Machine-learning estimates, not calculations

| Formula | Symmetry | System | Method | Remark | Result |
|---|---|---|---|---|---|
| HfO2 | Pca21 | nearest-neighbor pair of the Hf vacancy and Re in place of one Hf atom | ML-predicted HSE06 | shallow levels aren't counted | thermodynamic -7/-8 level above the valence band 5.77 eV |
| hafnon, HfSiO4 | - | In substituting for Hf next to La at a site normally held by Hf | ML-HSE06 | shallow levels aren't counted | position of the +1/0 level above the VBM 0.16 eV |
| ZrO2 | P21/c | Sb_int [+1], monoclinic | estimated r2SCAN | - | migration energy 2.42 eV |
| zinc-blende GaAs | - | Hf_Ga-Li_Ga pair | ML-predicted HSE06 | - | binding energy of the neutral pair 1.69 eV |